Estimated by a model fitted to DFT

I41md TaAs(001) deposited on Fm-3m Ca(111) by surrogate r²SCAN+rVV10 → W_sep 2.4 J m⁻²
Cmcm HfSi2(010) deposited on R-3m LiPb(01-12) by surrogate r²SCAN+rVV10 → W_sep 1.8 J m⁻²
Fm-3m Ca(110) deposited on P4/nmm TmOI(001) by surrogate r²SCAN+rVV10 (remark: this method failed a lab check: work of separation) → W_sep 0.9 J m⁻²
Pm-3m YbPd(110) deposited on P63/mmc VP(10-10) by surrogate r²SCAN+rVV10 → W_sep 2.1 J m⁻²
Fm-3m LaSb(100) deposited on Pm-3m Pd3Sn(100) by surrogate r²SCAN+rVV10 → W_sep 2.4 J m⁻²
P2/c ScNbO4(110) on Pnma YFeO3(100) by surrogate r²SCAN+rVV10 → W_sep 2.2 J m⁻²
Pm-3m YbIn(100) deposited on Im-3m W(100) by surrogate r²SCAN+rVV10 → W_sep 3.5 J m⁻²
P63/mmc Os(10-10) on Pnma NiGe(101) by surrogate r²SCAN+rVV10 → W_sep 4.1 J m⁻²
P-6m2 ZrTe(11-20) deposited on P63/mmc Sr(0001) by surrogate r²SCAN+rVV10 → W_sep 1.2 J m⁻²
Fd-3m LaRh2(110) on Pm-3m TiIr3(110) by surrogate r²SCAN+rVV10 → W_sep 4.9 J m⁻²
interface between Rh(111) and YVO4(110) by surrogate r²SCAN+rVV10 (remark: this method failed a lab check: a work of adhesion's change between two substrates) → W_sep 1 J m⁻²
Im-3m Fe(100) on F-43m TbNiSb(100) by surrogate r²SCAN+rVV10 (remark: this method failed a lab check: work of separation) → W_sep 2.8 J m⁻²
Pa-3 PdAs2(100) deposited on Pm-3m CuAu3(100) by surrogate r²SCAN+rVV10 → W_sep 2.1 J m⁻²
F-43m InSb(111)A deposited on Fm-3m K2SiF6(111) by surrogate r²SCAN+rVV10 → W_sep 0.2 J m⁻²
P6/mmm YCu5(10-10) on C2/m As2Te3(100) by surrogate r²SCAN+rVV10 (remark: this method failed a lab check: work of separation) → W_sep 1.9 J m⁻²
P6222 CrSi2(10-10) deposited on I4/mmm Ba2ZrO4(001) by surrogate r²SCAN+rVV10 → W_sep 1.9 J m⁻²
interface between Li(110) and β-gallia-structured Al2O3(100) by surrogate r²SCAN+rVV10 (remark: this method failed a lab check: a work of adhesion's change between two substrates) → W_sep 0.9 J m⁻²
Pnma TiB(101) deposited on Pm-3m ThTe(110) by surrogate r²SCAN+rVV10 → W_sep 2.5 J m⁻²
Pnma PtGe(011) deposited on I-4 ZnAl2Se4(100) by surrogate r²SCAN+rVV10 (remark: this method failed a lab check: work of separation) → W_sep 0.5 J m⁻²
Cmcm Pd3S(001) deposited on Pa-3 ZnSe2(110) by surrogate r²SCAN+rVV10 (remark: this method failed a lab check: work of separation) → W_sep 1.7 J m⁻²
P63/mmc Co(10-10) deposited on Pm-3m AuZn(100) by surrogate r²SCAN+rVV10 → W_sep 3.2 J m⁻²
R-3m Ti5Al2C3(0001) deposited on P63/mmc AlTi4N3(0001) by surrogate r²SCAN+rVV10 → W_sep 5 J m⁻²
Pm-3m ScPt(110) deposited on P-31m Ta2N(0001) by surrogate r²SCAN+rVV10 → W_sep 3.7 J m⁻²
P63/mmc V2AlC(0001) deposited on Pnma Ni2Ge(100) by surrogate r²SCAN+rVV10 → W_sep 4.2 J m⁻²